# Learned estimates of DFT results for materials that may not exist

| Crystal | Space group | System | Theory | Remark | Result |
|---|---|---|---|---|---|
| rhenium platinum phosphide (Re<sub>6</sub>Pt<sub>16</sub>P<sub>7</sub>) | Fm-3m, no. 225 | - | ML-r²SCAN | - | E<sub>form</sub> -0.3 eV per atom |
| Sc<sub>6</sub>P<sub>2</sub>Te<sub>3</sub>Se(20-1) surface | C2/m, no. 12 | - | ML-r2SCAN+D4 | - | workfunction 3.7 eV |
| Fm-3m PbSe(110) on R-3m Sb(0001) | - | - | ML-r2SCAN+rVV10 | this method failed a lab check | work of separation 0.4 J/m2 |
| indium manganese iodide (InMn<sub>2</sub>I<sub>5</sub>) | Cmcm, no. 63 | (110) surface | ML-r²SCAN | - | VBM depth below vacuum 5.9 eV |
| HfGeO4 | I41md | Ge on Hf's site, in the growth that favours it most | ML-r2SCAN with HSE06 band edges | further charges may be stable | defect formation energy E^f for a mid-gap Fermi level 0.5 eV |
| A15 Nb<sub>3</sub>Bi(221) surface | - | - | ML-GGA-PBEsol | - | workfunction 3.9 eV |
| film of LiZn (111) on cubic C (100) | - | - | ML-r2SCAN+rVV10 | this method failed a lab check | work of separation 2.7 J/m2 |
| MoCrAs3 | C2/m | - | ML-r²SCAN | - | intraband plasma frequency 1.8 eV |